# Predictions of a model fitted to DFT (not simulated directly)

## GaPt (Cmcm), (111) surface
ML-r²SCAN results
work function φ: 4.67 eV

## Sr3ZnAl4(120) surface (Pmmn, orthorhombic)
ML-r²SCAN results
work function φ: 2.87 eV

## Ce3Zn4Si4(105) surface (Immm, orthorhombic)
ML-r²SCAN results
work function φ: 3.68 eV

## V4CoC4(105) surface (I4/mmm, tetragonal)
ML-r²SCAN results
work function φ: 4.31 eV